crystal & symmetry & case & method & ionization energy [eV] \\
\hline
SeO2 & P-1 & (100) surface, from the bulk band edges & ML-HSE & 7.84 \\
(001)-oriented Ti$_2$SiSn$_3$O$_{12}$ surface & P2 & from the bulk band edges & ML-r²SCAN & 7.81 \\
MnGe2Se4 & Ama2 & (011) surface, from the bulk band edges & ML-r2SCAN+rVV10 & 5.44 \\
Tl2SiF6 & Fmmm & (011) surface, from the bulk band edges & ML-r2SCAN+rVV10 & 7.20 \\